# A fitted model's guesses for real and hypothetical materials

## rhombohedral SnNaS2 (space group No. 166)
ML-r²SCAN results
solar absorptance of an opaque sample: 69.5 %

## orthorhombic Ti2GeO6 (space group No. 70)
ML-HSE results
volumetric mass density: 3.96 g/cm³

## rhombohedral Ga11CdC12O2 (space group No. 166)
ML-r²SCAN results
volumetric mass density: 5.44 g/cm³

## cubic BaF2(110)/tetragonal SnO(001) heterojunction
ML-r²SCAN+rVV10 with HSE06 band edges results
Ec(film) - Ec(substrate): 4.30 eV

## tetragonal NiTi14YB4C12 (space group No. 139)
ML-r²SCAN results
θD: 856 K

## In0.0625Ga0.9375As/Al0.1875Ga0.8125As0.875P0.125 (substrate: Al0.375Ga0.625As(001))
ML-HSE06 + SOC results
predicted Eg(first layer): 1.18 eV

## trigonal PtLi2O3 (space group No. 157)
ML-r²SCAN results
refraction index: 2.29

## monoclinic SnNd6GeSbS3 (space group No. 12)
ML-r²SCAN+rVV10 results
electronic DOS at the Fermi energy: 0.242 per eV per atom